Machine-learning estimates for possibly hypothetical materials

When Cu5 Ga1 Pd2 in P4/mmm is calculated with ML-r²SCAN, quasi-harmonic to first order, the average linear CTE at 300 K (r2SCAN) is 14.6 ppm/K. When As36 Te17 V1 in P4/mmm is calculated with ML-r²SCAN, the bulk modulus B is 37.2 GPa. We ran ML-HSE06 with spin–orbit coupling on a GaSb/In0.5Al0.5As0.5625Sb0.4375 heterostructure on a (001) Al0.8125Ga0.1875Sb substrate (remark: this method failed a lab check) and found that its Ec(In0.5Al0.5As0.5625Sb0.4375) - Ec(GaSb) is -0.05 eV. We ran an ML model of a learned potential on amorphous La0.34Y0.3Si0.19Ti0.17O1.68 and found that its ρ_mass is 4.98 g/cm³. We ran ML-r²SCAN+rVV10 on the hexagonal CdS(10-10)/tetragonal Ni3P(110) interface (remark: this method failed a lab check) and found that its interfacial work of separation is 1.14 J/m². We ran ML-GW (G₀W₀@r²SCAN+U) on F4 Sn1 in Fdd2 and found that its estimated Eg is 8.10 eV. When CdTe/Cd0.8125Mg0.1875Te on MgTe(001) is calculated with ML-HSE06 with spin–orbit coupling (remark: this method failed a lab check), the Ev(CdTe) - Ev(Cd0.8125Mg0.1875Te) is 0.13 eV. When the (0001) surface of Ba2SbCl in R-3m is calculated with ML-r²SCAN, the γ_surf is 0.31 J/m². When a Pt-for-Be substitution (Pt_Be) in Be1 Hg1 S2 in Pna21 is calculated with ML-HSE06 (remark: further charges may be stable), the (+1/0) CTL above the VBM is 0.98 eV. When Hf1 Si4 Ta1 in F222 is calculated with ML-r²SCAN+rVV10, the E_form is -0.50 eV per atom. We ran ML-r²SCAN on Ag5 Au1 Ca2 In2 Mg1 Sc1 in P4mm and found that its intraband plasma frequency is 4.87 eV. When a neutral Sn vacancy in Ti3SnO8 in Immm (Sn-rich) is calculated with ML-r²SCAN, the E_f is 9.68 eV. We ran ML-r²SCAN+rVV10 on PdSe2 monolayer contacted by Zn(0001) and found that its energy per unit area to separate the interface into unrelaxed slabs is 0.54 J/m². We ran ML-r²SCAN and r²SCAN+rVV10 on Ag5AsSe4 in P1 and found that its εs is 16.4. We ran ML-HSE06 on the (100) surface of GaPBr6 in Fm-3m (from the bulk band edges) and found that its E_vac − E_VBM is 6.89 eV. When a neutral O-site vacancy (V_O) in As8 Li6 Mg9 O32 in P-1 (O-rich conditions) is calculated with ML-r²SCAN+U, the E_f is 2.37 eV. When the a-SiO2/a-HfO2 heterostructure with a ternary oxide interlayer of 50 cation% Y and 50 cation% Zr is calculated with ML-r²SCAN (remark: a learned potential made the glass; this method failed a lab check; the HfO2 is largely crystalline), the threshold voltage shift is -0.230 V. When the (001) surface of La4Cu2Hg2MoO12 in Cmce is calculated with ML-r²SCAN+U+rVV10, the E_vac − E_VBM is 5.38 eV. When Br2 F10 Ge1 in P21/c is calculated with ML-r²SCAN+rVV10, the estimated Eg is 3.61 eV. When O4 Te1 Zn1 in F-43m is calculated with ML-HSE06, the estimated Eg is 4.08 eV. When amorphous Ni60Al40 oxide is calculated with ML-r²SCAN with HSE06's shift (remark: a learned potential made the glass; this method failed a lab check), the estimated Tauc gap energy ET is 4.21 eV. We ran ML-r²SCAN with hybrid band edges on amorphous Hf0.7Al0.3O1.35N0.34 on monolayer MoS2 (remark: a learned potential made the glass; this method failed a lab check) and found that its conduction-edge offset (Hf0.7Al0.3O1.35N0.34 relative to MoS2) is 2.07 eV. We ran ML-r²SCAN on AlGaAs2(110) with a Ba overlayer and found that its areal energy density of the interface is -1.78 J/m². When Sr1 Ti1 in Imma is calculated with ML-r²SCAN, the intraband plasma frequency is 2.04 eV.